To the reader: each result here is what a machine-learned model estimates the named functional would give, not a calculation or measurement. Some random noise has been added.

The surrogate r2SCAN prediction for the bulk-to-interface segregation energy of the Ni_i defect at the Ge(001) face beneath a layer of TiPt8 (remark: an idealized interface) is about -1.52 eV.
For the Sr/Si(111) interface with Bi at a site normally held by Si (remark: an idealized interface), the surrogate r2SCAN interface segregation energy is -1.1 eV.
Turning to rutile GeO2 with an extra Pd atom between lattice sites sitting right next to Sr substituting for Ge, the surrogate HSE06 neutral-pair binding energy (positive when the pair is more stable than its separate neutral parts) amounts to 5.2 eV.
The table lists the surrogate r2SCAN bulk-to-interface segregation energy for a substitutional B atom at the plane of contact between TiNi2Ga and Si(001) (remark: an idealized interface) as -1.12 eV.
At the surrogate r2SCAN level, the relaxed separation energy per unit area for the Sn(100)/lithium niobate-type LiTaO3(11-20) stack with Mn at 2.5 atoms per nm² between the layers (remark: not checked against measurements) is 0.16 J/m2.
Result for the Au(001)/MnP-type NiGe(011) interface after the addition of a sheet density of 8.4e14 H atoms per cm² (remark: this method has passed no lab check, and failed one on pairs that react), surrogate r2SCAN+rVV10 level, work of separation: 1.7 J/m2.
The best-site segregation energy (interface minus semiconductor interior) that surrogate r2SCAN assigns to the Mn interstitial at the boundary between Ge(110) and a film of NiSi (MnP type) (remark: an idealized interface) is -3.1 eV.
We report the surrogate HSE06 interstitial detachment energy (cost of moving the added interstitial far from the cluster, all species neutral) for the vacancy-centred BeV cluster in germanium after capturing the Ni interstitial as 2.92 eV.
For the Co interstitial captured by a vacant Ti site in anatase TiO2, we find the surrogate HSE06 pair binding strength (energy by which the neutral pair lies below its separate neutral constituents) to be 6.58 eV.
